Values estimated by a neural network for possibly hypothetical materials (not calculations):

Ba1 Ca2 Hg1 O2 Te2 [I4mm]
functional: ML-DFT (r2SCAN)
max. energy harvesting FoM: 3.63 GPa

Bi1 O1 P1 Sr4 [I4mm]
functional: ML-DFT (r2SCAN)
max. energy harvesting FoM: 0.28 GPa

Ge1 Se4 W1 [I4_1md]
functional: ML-r2SCAN+U and HSE06
max. energy harvesting FoM: 0.35 GPa

Ba2 Mo3 O8 [P6_3mc]
functional: ML-r2SCAN+U
max. energy harvesting FoM: 1.97 GPa